| formula | method | remark | interfacial work of separation [J m⁻²] |
|---|---|---|---|
| Fe(110)–baddeleyite-structured HfO₂(111) interface | ML-r2SCAN+rVV10 | this method failed a lab check | 1.7 |